Estimates, from a fitted model

Table. ML-estimated formation enthalpy [eV/atom].
Pt13Si4 -0.57
Ni17Si4 -0.36
CeMgGa2 -0.53
ZnW2 0.06
AgRbTe -0.70
K2B5MgAgO10 -2.5
NiFe2As6Se13 -0.24
Mo3In 0.04